Neural-network predictions (not simulated directly):

F4NaNd (P3, no. 143) / ML-DFT (r2SCAN) / static relative permittivity 10
MnO8Sn6 (Fm-3m, no. 225) / ML-r2SCAN+U and HSE06 / static relative permittivity 16
O6SiSr2Zr (R-3, no. 148) / ML-DFT (r2SCAN) / static relative permittivity 25
Ge2O6Pb (P-4, no. 81) / ML-DFT (r2SCAN) / static relative permittivity 8